Machine-learning estimates, not calculations

hexagonal MoC(11-20)/HfO2(001) [Pbca] interface; estimated r2SCAN+rVV10 (remark: this method failed a lab check: work of separation); W_sep: 2.2 J/m²
orthorhombic ScAlN2(010) [wurtzite (10-10)]/rhombohedral CsGeI3(11-20) interface; estimated r2SCAN+rVV10; W_sep: 1.4 J/m²